Output of a DFT surrogate for materials that may not exist:

Formula & Space group & Functional & C44 [GPa] \\
\hline
Sr6AuAl5 & Cmmm, orthorhombic & ML-DFT-r2SCAN & 30.2 \\
Sc(OH)2Cl & P2_1/m, monoclinic & ML-r2SCAN+rVV10 & 22.0 \\
AgRh5 & I4/mcm, tetragonal & ML-DFT-r2SCAN & 119.1 \\
TiMoWRh & P4mm, tetragonal & ML-DFT-r2SCAN & 75.1 \\
SnMnF4 & P2_1/c, monoclinic & ML-r2SCAN+U & 23.0 \\
C8H8O14As2Ca4 & P2_1/c, monoclinic & ML-r2SCAN+rVV10 & 25.4 \\
Ca12Cu12Si12Ni11Sn2Ru3 & P3 & ML-DFT-r2SCAN & 45.0 \\
SmAsS4 & I4_1/acd, tetragonal & ML-DFT-r2SCAN & 25.0 \\
Cu2NiPSe4 & P1, triclinic & ML-DFT-r2SCAN & 34.0 \\
Tm3Al8Cu12Sn16 & R3m, rhombohedral & ML-DFT-r2SCAN & 42.0 \\
Y3PtSn3Si2 & P-62m, hexagonal & ML-DFT-r2SCAN & 37.4 \\
C12H11CdCl2N5O3 & P-1, triclinic & ML-r2SCAN+rVV10 & 9.0 \\
C6H16Cl2As2Sn & P-1, triclinic & ML-r2SCAN+rVV10 & 6.7 \\
Ba2IrCuGe & P4/mmm, tetragonal & ML-r2SCAN+rVV10 & 4.9 \\
Cu3Rh5 & Amm2 & ML-DFT-r2SCAN & 94.5 \\
Na5PuO6 & P4/mmm, tetragonal & ML-r2SCAN+U & 39.3 \\
TbNiAuSn & R3m, rhombohedral & ML-DFT-r2SCAN & 36.1 \\
ZrTaMn8CuSn6 & Pmm2, orthorhombic & ML-DFT-r2SCAN & 47.2 \\
Ta6Hf2Mo & C2/m & ML-DFT-r2SCAN & 65.7 \\
ordered Sr0.5Ca0.5ZnSn & P-3m1, trigonal & ML-DFT-r2SCAN & 31.8 \\
Sc6VSn5TePt2Rh & P-4m2, tetragonal & ML-DFT-r2SCAN & 53.9 \\
NiTa4S8 & P-3m1, trigonal & ML-r2SCAN+rVV10 & 32.6 \\
In2WBe6 & P6/mmm, hexagonal & ML-DFT-r2SCAN & 68.6 \\
TbHO & C2/c, monoclinic & ML-DFT-r2SCAN & 73.7 \\
Sc3Na2Cu6 & C2/m, monoclinic & ML-r2SCAN+rVV10 & 20.9 \\
Nb2Te2P4Se14O5 & I-42m, tetragonal & ML-DFT-r2SCAN & 7.5 \\
Zr8C4ONb3 & R-3m, rhombohedral & ML-DFT-r2SCAN & 77.2 \\
Hf4Sc28Nb7Se15S7 & P2/m, monoclinic & ML-DFT-r2SCAN & 70.4 \\
Sr2SiO3I2 & I4/m, tetragonal & ML-DFT-r2SCAN & 16.0 \\
Y2NbSc3 & P6_3/mmc, hexagonal & ML-DFT-r2SCAN & 23.7 \\
Nb7Ru6P8 & P6/m, hexagonal & ML-DFT-r2SCAN & 111.1 \\
CuGaFeO4 & P4_122, tetragonal & ML-DFT-r2SCAN & 91.5 \\